- Ti₂Zn₃Fe₃Co₄Pt₃ (No. 157), Pt_Zn + Zn_Pt antisite pair, charge: 0: ML-r2SCAN energy cost of swapping two nearby atoms 0.10 eV
- Zr₃Zn₂ (No. 12): ML-r2SCAN shear modulus 39.5 GPa